A fitted model's guesses for possibly hypothetical materials.

Q: What does ML-r2SCAN meta-GGA give for V2AcRb3O8 (space group P-3m1)?
A: The estimated band gap Eg is 4.12 eV.

Task: estimate the ML-r2SCAN meta-GGA result for Zr2FeRu3Rh2B2 (space group P2/m).
Answer: estimated band gap Eg 0.00 eV